amorphous Ni54K29Co17
functional: ML-r²SCAN
remark: a learned potential made the glass
mass per unit volume: 5.00 g cm⁻³

Ga2AsSb/a-P0.7Y0.3O2.2 interface
functional: ML-r2SCAN with hybrid band edges
remark: a learned potential made the glass; this method failed a lab check
electron barrier height: 4.17 eV

Ta6FN2 (P-31m)
functional: ML-HSE
predicted band-gap energy: 0.00 eV

(1 0 1) ordered PbSe0.2S0.8 surface (C2/m), from the bulk band edges
functional: ML-r2SCAN+rVV10
VBM depth below vacuum: 4.35 eV

(11-22) NbRuSrBaO6 surface (P6_3/mmc)
functional: ML-r²SCAN
E_vac − E_F: 3.78 eV

hexagonal technetium(10-10)/orthorhombic Y3TaO7(110)
functional: ML-r2SCAN+rVV10
remark: this method failed a lab check
work of separation: 1.90 J m-2

In4ZnCdNa4Se4S6 (Pmc2_1)
functional: ML-HSE
predicted band-gap energy: 2.02 eV

(1 1 0) Bi4CsSe7 surface (C2/m)
functional: ML-r²SCAN
VBM depth below vacuum: 4.73 eV

MgSeO4 (Cmcm), (131) surface
functional: ML-RPBE
adsorption energy of atomic carbon at the GGA-RPBE level: 4.45 eV

CdCu2SiSe3S (Cm)
functional: ML-r2SCAN+rVV10
r2SCAN-BTE orientationally averaged lattice thermal conductivity at 300 K in the isotopically pure limit: 3.4 W/(m·K)

γ-bismuth tungsten oxide
functional: ML-r²SCAN
ion-clamped dielectric constant (r²SCAN): 5.61

ZrY13Si7Se7 (C2)
functional: ML-HSE
heat of formation: -1.46 eV atom⁻¹

lanthanum oxybromide (001) (matlockite structure) covered by molybdenum(110)
functional: ML-r2SCAN+rVV10 with HSE06 band edges
barrier height Φ_Bn: 1.23 eV

nickel gallium oxide (Imma)
functional: ML-r2SCAN+U
rigidity modulus: 91 GPa

(2 1 1) Ag2Y5Sb surface (I4/mcm)
functional: ML-r²SCAN
surface energy σ: 1.05 J m-2

Ga2In3ZnSiN7 (Amm2)
functional: ML-DD-RSH-CAM with spin-orbit coupling
predicted band-gap energy: 2.11 eV

SnPtMg2 (Cmc2_1)
functional: ML-r²SCAN
ħω_p: 4.35 eV

Os15PdO11 (P4/mmm)
functional: ML-GGA-PBEsol
rigidity modulus: 138 GPa

Sc4CS3 (C2/c)
functional: ML-r2SCAN+rVV10
compression modulus: 115 GPa

LuCaON (Pca2_1)
functional: ML-r²SCAN
r2SCAN-BTE orientationally averaged lattice thermal conductivity at 300 K in the isotopically pure limit: 13.0 W/(m·K)

orthorhombic bismuth oxysulfide (021)/cubic calcium fluoride (111) heterointerface
functional: ML-r2SCAN+rVV10 with HSE06 band edges
valence band lineup (Bi2O2S measured from CaF2): 4.39 eV

β-Al0.75In0.25GaO3/β-Al1.5Ga0.5O3 on β-Al0.5In0.5GaO3(001)
functional: an ML model of a dielectric-dependent hybrid + spin-orbit coupling
remark: this method failed a lab check
conduction band lineup (β-Al1.5Ga0.5O3 measured from β-Al0.75In0.25GaO3): 0.72 eV

(1 1 1) lanthanum scandium oxide surface (Ibca)
functional: ML-r²SCAN
VBM depth below vacuum: 5.44 eV

Mg(HSO3)2·4H2O (C2/c)
functional: ML-r2SCAN+rVV10
m_e*: 1.14 m_0

crystalline W3ScN4 in contact with a-Al2O3
functional: ML-r²SCAN
remark: a learned potential made the glass; this method failed a lab check
EWF: 4.48 eV

cubic gallium arsenide (110)/6H silicon carbide (10-10) heterointerface
functional: ML-r2SCAN+rVV10 with HSE06 band edges
valence band lineup (GaAs measured from SiC): 0.95 eV

SrYGa (P21/c)
functional: ML-r²SCAN
heat of formation: -0.42 eV atom⁻¹

RhNaRb2Cl6 (P-3m1)
functional: ML-HSEsol
predicted band-gap energy: 3.44 eV

Ca5Ge3O11 (P-1), oxygen-site phosphorus
functional: ML-HSE
remark: further charges may be stable
charge-state transition level (-1/0) referenced to the VBM: 2.64 eV

CsSmS2 (R-3m)
functional: ML-HSE
high-frequency dielectric constant: 4.52

IrB (P42/nmc), (112) surface
functional: ML-RPBE
adsorption energy of atomic hydrogen at the GGA-RPBE level: -0.35 eV

bcc sodium(100)/monoclinic Ni3Sn4(20-1)
functional: ML-r2SCAN+rVV10
remark: this method failed a lab check
work of separation: 1.18 J m-2